Machine-learning estimates, not calculations

Be_Hf–Ti_Hf in HfO2 (hafnium oxide) (space group Pca2_1) was studied in ML-predicted HSE06 (remark: shallow levels aren't counted), where its (0/2-) defect level above the top of the valence band equals 1.46 eV.
Ge_Al–Li_Al in α-alumina was studied in ML-predicted HSE06 (remark: shallow levels aren't counted), where its (1-/3-) defect level above the top of the valence band equals 6.52 eV.
Ti_Zr–N_i in baddeleyite (zirconia) was studied in ML-estimated HSE06 (remark: shallow levels aren't counted), where its (5+/3+) defect level above the top of the valence band equals 0.33 eV.
Ga_N–Y_Al in wurtzite aluminum nitride was studied in estimated HSE06 (remark: shallow levels aren't counted), where its (1+/0) defect level above the top of the valence band equals 2.49 eV.
Within ML-HSE06, F_C–Mg_Si in 4H-silicon carbide (space group P6_3mc) (remark: shallow levels aren't counted) is found to have a (1+/0) defect level above the top of the valence band of 1.83 eV.